Estimates, from a fitted model

For each compound: ML-estimated bandgap [electron volts]; ML-estimated characteristic Debye temperature [K]; ML-estimated low-frequency dielectric constant; ML-estimated melting point [kelvin]
P2/c AgFeO8W2 | 2.20 330 17.3 1300
lanthanum ytterbium europium oxide LaYb0.98Eu0.02O3 | 4.10 380 25.8 2600
Li2Mo(Br2O7)2 | 3.43 270 9.8 540
Ge2H18AsC6NCl2 | 4.59 230 4.79 320
GePb2O5 | 2.17 290 22.7 1300
Eu9MoP6S26 | 2.02 240 9.8 1300
BN0.97S0.03 | 5.64 1300 6.3 1900
EuCuSbS3 | 1.44 230 18.1 1100
Cs2HgSb3.96Bi0.04S8 | 2.02 160 32.1 820
barium strontium silicide Ba0.6Sr0.4Si2 | 1.21 330 18.3 1500
lanthanum neodymium rhodium oxide La0.98Nd0.02RhO3 | 1.29 400 17.6 2000
Cs0.8Rb0.2H2N | 3.12 190 8.0 540
Na6CdGa4Sb6Se7 | 1.36 190 15.8 920
iron osmium oxide Fe2Os3O8 | 0.67 410 16.2 1600
Mg3Bi | 0.20 240 26.9 880
In0.94Ga0.06Ag1.75Sb5.75Se11 | 0.97 170 59 820
La2Ag2TeSe3 | 1.51 200 18.4 1500
YbOI | 2.79 190 11.3 1600
Tl2Cu2Sn0.94Eu0.06S4 | 1.48 200 19.6 930
lithium magnesium tin selenide Li2MgSnSe4 | 2.28 230 7.8 1100
HCoC3N3 | 3.69 310 4.84 650
GdAgTe2 | 1.10 180 18.2 1400
copper lutetium oxide CuLu2O4 | 1.64 360 16.1 2000
Br3CGeH5N2 | 2.98 180 4.83 450
potassium silver indium bromide K2AgInBr6 | 2.59 140 9.4 720
K2AgPO4 (P-1, No. 2) | 3.61 270 7.7 1100
copper titanium tin sulfide CuTi1.43Sn0.57S4 | 0.47 310 40.8 1200
Cd5Te3Se2 | 1.38 170 10.2 1300
cesium samarium telluride CsSmTe2 | 2.24 160 11.4 1600
Al0.56B0.44N | 5.95 1100 9.1 1900
CsHg4Ga5O12 | 2.57 250 12.0 1300
Li2Mg3Si2S8 | 4.31 400 9.3 1300